Estimates, from a fitted model

Moreover, PtCs$_2$C$_4$N$_4$ has an ML-estimated volume per atom V₀ of 22.7 Å³.